Estimated by a model fitted to DFT

Formula; Functional; Remark; W_sep [J/m^2]
P21/m Ir4Si5(001) on P-3m1 SrMg2Bi2(10-11); estimated r²SCAN+rVV10; this method failed a lab check: work of separation; 1.3
P2_13 ruthenium monosilicide (100)/P4_32_12 yttrium pyrogermanate (001) stack; estimated r²SCAN+rVV10; -; 1.1
P4_2/mnm ruthenium dioxide (100)/Fd-3m TiW (100) [bcc (100)] stack; estimated r²SCAN+rVV10; -; 5.6
R-3m RbSmO2 (10-11)/F-43m VFeSb (110) stack; estimated r²SCAN+rVV10; -; 0.9
Fm-3m iridium (110)/R-3c LaCuO3 (11-20) stack; estimated r²SCAN+rVV10; -; 3.2
Cmcm BaPd(010) on F-43m BeSe(100); estimated r²SCAN+rVV10; this method failed a lab check: work of separation; 1.3
Fm-3m silver (110)/Fd-3m NdPt2 (110) stack; estimated r²SCAN+rVV10; -; 2.3
P6222 NbSi2(0001) on Pm-3m VRh3(111); estimated r²SCAN+rVV10; -; 5
Fm-3m hafnium oxide (111)/P6_3mc gallium nitride (10-10) stack; estimated r²SCAN+rVV10; -; 1.8
Pm-3m BaMoO3 (100)/Pm-3m cesium lead chloride (100) stack; estimated r²SCAN+rVV10; this method failed a lab check: work of separation; 1.3
Immm Ti3B4 (001)/Pm-3m TiRe (100) stack; estimated r²SCAN+rVV10; -; 8
Y(0001) on C-ended Ti3AlC(111) (antiperovskite structure); estimated r²SCAN+rVV10; this method has passed no lab check, and failed one on pairs that react; 3.4
Fm-3m palladium (110)/R-3m NaInS2 (10-14) stack; estimated r²SCAN+rVV10; this method failed a lab check: work of separation; 1.7
P4_132 Ta3Al2C (100)/Fm-3m calcium oxide (100) stack; estimated r²SCAN+rVV10; this method failed a lab check: work of separation; 1.6
Pnma Ru4Si3 (001)/Pm-3m PdCu3 (100) stack; estimated r²SCAN+rVV10; -; 3.7
R-3m RbHoSe2 (0001)/P2_1/c bismuth oxide (010) stack; estimated r²SCAN+rVV10; -; 0.4
Ibam silicon diselenide (110)/Fm-3m lithium fluoride (100) stack; estimated r²SCAN+rVV10; -; 0.2
Pm-3n Nb3Pt (110)/P6_3/mmc magnesium (10-10) stack; estimated r²SCAN+rVV10; -; 3.1
Fm-3m silver (111)/Cmce iron disilicide (110) stack; estimated r²SCAN+rVV10; this method failed a lab check: work of separation; 2.3
F-43m YPtSb(100) on Fm-3m ScN(100); estimated r²SCAN+rVV10; -; 1.2
F-43m ZrCoBi (110)/P2_13 ruthenium monosilicide (100) stack; estimated r²SCAN+rVV10; -; 2.8
Pm-3m MgAu (100)/Fd-3m LaRh2 (111) stack; estimated r²SCAN+rVV10; -; 2.4
Fm-3m calcium (111)/P6_3/mmc molybdenum diselenide (0001) stack; estimated r²SCAN+rVV10; this method failed a lab check: work of separation; 1.2
I4_1md niobium phosphide (001)/P-3m1 SrMg2Sb2 (0001) stack; estimated r²SCAN+rVV10; this method failed a lab check: work of separation; 1.9
Im-3m tungsten (100)/P-4m2 AlGaAs2 (100) [zincblende (110)] stack; estimated r²SCAN+rVV10; this method failed a lab check: work of separation; 3.5
Pm-3n Mo3Ge(100) on Fm-3m LaMg3(100); estimated r²SCAN+rVV10; -; 2.6
I-42d copper aluminum ditelluride (001)/Fm-3m lead sulfide (110) stack; estimated r²SCAN+rVV10; -; 0.5
P63/mmc Ti3SiC2(0001) on P63/mcm Hf5Si3(10-10); estimated r²SCAN+rVV10; -; 4
Pm-3m TmTl (110)/R-3 calcium stannate (01-12) stack; estimated r²SCAN+rVV10; this method failed a lab check: work of separation; 2.3
Pmc2_1 AlGaN2 (100) [wurtzite (11-20)]/P4/nmm lanthanum copper oxysulfide (101) stack; estimated r²SCAN+rVV10; -; 1.2
I4/mmm indium (001)/I4_1/amd yttrium orthovanadate (110) stack; estimated r²SCAN+rVV10; this method failed a lab check: work of separation; 0.5
I4/mmm Y2BiO2 (103)/R-3m antimony (0001) stack; estimated r²SCAN+rVV10; -; 0.6